Sn2Mg3NiO8 (Imm2) / ML-r2SCAN / phonon free energy F_ph(50 K): 71.4 meV per atom
Rh2VTe4 (P-1) / ML-r2SCAN / phonon free energy F_ph(50 K): 25.1 meV per atom
perovskite rubidium cobalt fluoride / ML-r2SCAN+U / phonon free energy F_ph(50 K): 39.8 meV per atom
MgSr2TeO6 (R-3) / ML-r2SCAN / phonon free energy F_ph(50 K): 63.0 meV per atom